Crystal & Symmetry & Functional & ΘD from the first moment of the phonon DOS [K] \\
\hline
YInF₆ & Fm3̄m, cubic & ML-r2SCAN & 465 \\
SrYCuTe₂Se & Cmcm, orthorhombic & ML-r2SCAN+rVV10 & 218 \\